ML estimates for materials that may not exist (not calculations).

Calculations on MnRhCo (P4/mmm, no. 123) with ML-r2SCAN meta-GGA yield a bulk modulus of 182 GPa. With ML-r2SCAN meta-GGA, we obtain for La₂RuSn (P6₃/mmc, no. 194) a bulk modulus of 61 GPa. Calculations on Ga₂Ge₃C₃N₂ (Immm, no. 71) with ML-DFT (PBEsol) yield a bulk modulus of 173 GPa. With ML-r²SCAN+rVV10, we obtain for K3BaCoHf4O12 (P3m1) a bulk modulus of 159 GPa. Calculations on Cs₂TiGeO₅ (P2₁, no. 4) with ML-r²SCAN+U yield a bulk modulus of 35 GPa. Calculations on Ag₂GeTeS₂ (Cc, no. 9) with ML-r2SCAN meta-GGA yield a bulk modulus of 47 GPa. Calculations on Mn₁₃VCrGa₁₁ (C2/c, no. 15) with ML-r2SCAN meta-GGA yield a bulk modulus of 89 GPa. Calculations on Tl₂NpO₆ (Pbcn, no. 60) with ML-r2SCAN meta-GGA yield a bulk modulus of 77 GPa. With ML-r2SCAN meta-GGA, we obtain for Mg₄Co₁₆B₂AsIr₅ (P4/mbm, no. 127) a bulk modulus of 186 GPa. With ML-r2SCAN meta-GGA, we obtain for Ga₅Al₅SeSb₇As₂ (Cm, no. 8) a bulk modulus of 55 GPa. With ML-r²SCAN+rVV10, we obtain for aluminium oxyfluoride (AlOF) (P2₁/c, no. 14) a bulk modulus of 122 GPa. With ML-r2SCAN meta-GGA, we obtain for LaAl₅ (Cmcm, no. 63) a bulk modulus of 71 GPa.